These calculated values have been blurred a little, so none is exact.

The approximate r²SCAN (Ansatz, on a learned potential's structure, coarse mesh) data give the segregation energy normalised per defect for the C-doped W Σ3(112) grain boundary (interstitial site 1, 2-fold supercell) as about -2.02 eV.
We consider the Ru (10-15) grain boundary with S at interstitial site 1, for which the approximate LDA (Quantum ESPRESSO, on a learned potential's structure) segregation energy normalised per defect is about -2.2 eV.
For the lowest energy found at a separation of 5.23 Å relative to the nearest-neighbor pair (charge state +2) of the F–Zr complex (FO–ZrY) in bixbyite Y2O3, approximate DFT (r2SCAN) yields 0.09 eV.
[approximate hybrid DFT (HSE06)] The interfacial segregation energy relative to bulk GaN for arsenic substituted for nitrogen at the interface of In0.25Ga0.75N grown on GaN(0001) (2.85×10¹⁴ atoms/cm²) is -0.50 eV.
With approximate HSE06 + SOC, the conduction band lineup (In0.25Ga0.75As0.4375Sb0.5625 measured from GaAs0.5625Sb0.4375) for GaAs0.5625Sb0.4375/In0.25Ga0.75As0.4375Sb0.5625 on InP(001) is about 0.2 eV.
For the Mo(111)/ML GeSe contact (remark: the sheet didn't stay whole; this method failed a lab check: a barrier's change between two contacts, against spectra), the EF − Ev at the interface expected from approximate r²SCAN+rVV10 with HSE06 band edges is 1.14 eV.
The value we adopt for the approximate hybrid DFT (HSE06) charge-state transition level (0/4-) referenced to the VBM of the F–P complex (FO–PSi) in zircon-type ZrSiO4 (remark: some electrons of F_O–P_Si(-4) may be the host's own) is 5.5 eV.
With the approximate hybrid DFT (HSE06) functional, the metastable charge-state transition level (-/2-) under the CBM for a selenium–zinc divacancy (VSe–VZn) in ZnSe works out to 1.36 eV.
The approximate hybrid DFT (HSE06) prediction for the Em (3D) of interstitial H diffusion in Ge (1- charge state) is 0.55 eV.
Evaluating the E_bind (neutral pair from neutral constituents, energy released on pairing) for the Y–H complex (Y(Sn)–H(i)) in tetragonal SnO with approximate hybrid DFT (HSE06) gives 1.6 eV.
Using approximate DFT (r2SCAN), we find that the energy change on moving the impurity from the main interface site to the Ga site in the bulk of GaAs for Sc substituting for Ga or In at the In0.25Ga0.75As/GaAs(001) interface (1.56×10¹⁴ atoms/cm²) is about 0.26 eV.
Approximate HSE06 + SOC conduction band lineup (Cd0.875Mg0.125Se measured from CdSe) for CdSe/CdMgSe (Cd fraction 0.875) grown on CdSe(110): 0.02 eV.
Approximate r²SCAN+rVV10 with HSE06 band edges predicts the valence band lineup (WS2 measured from PbSe) for P63/mmc WS2(0001) on Fm-3m PbSe(111) to be -1.08 eV.
